Estimated by a model fitted to DFT

## monoclinic Ga2O3, N on O's site next to Sr on Ga's site
ML-estimated HSE06 results
remark: shallow levels aren't counted
energy of the +2/+1 transition below the conduction band bottom: 2.86 eV

## 4H-SiC, Ga on the Si sublattice paired with Pd on the Si sublattice at nearest-neighbour distance
surrogate HSE06 results
remark: shallow levels aren't counted
transition level above valence band (+1/0): 0.12 eV

## HfO2 (space group Pca21), one Zr atom in place of a host Hf atom next to substitutional W on the Hf site
estimated HSE06 results
remark: shallow levels aren't counted
+2/+1 ionization level above the VBM: 2.99 eV

## zinc-blende InP (space group F-43m), Mn on In's site next to Se on P's site
ML-estimated HSE06 results
binding energy (attraction positive) for Mn_In(-1) + Se_P(+1) → Mn_In–Se_P(0): 0.59 eV

## bulk hexagonal BN, Se on N's site next to interstitial Li
ML-HSE06 results
remark: shallow levels aren't counted
+1/0 transition level relative to the CBM (downward): 2.34 eV

## ZnO, +2 state of interstitial Cr atoms, wurtzite
ML-estimated HSE06 results
migration barrier: 0.91 eV

## ZrO2 (space group P21/c), As hopping via vacancies, monoclinic, on O's site, paired with a vacancy of O, charge +1
ML-estimated HSE06 results
diffusion barrier: 2.64 eV

## α-quartz SiO2, interstitial Li next to interstitial Li
estimated HSE06 results
remark: shallow levels aren't counted
location of ε(+2/0) above the valence band edge: 4.97 eV

## rutile (TiO2), interstitial N next to interstitial Na
surrogate HSE06 results
binding energy (positive if they attract) (N_i(-1) + Na_i(+1) → N_i–Na_i(0)): 0.23 eV

## diamond cubic Si, palladium in place of one silicon atom next to a silicon interstitial
estimated HSE06 results
remark: shallow levels aren't counted
ε(+1/0) measured down from the conduction band edge: 0.65 eV

## zinc-blende GaAs, Na on Ga's site next to a vacancy of Ga
surrogate HSE06 results
remark: shallow levels aren't counted
position of the 0/-1 level above the VBM: 0.34 eV

## α-quartz GeO2 (space group P3121), S_O substitutional defect as a nearest neighbour of the Fe interstitial
ML-estimated HSE06 results
binding energy (positive if they attract) (S_O(+1) + Fe_i(+2) → S_O–Fe_i(+3)): -0.89 eV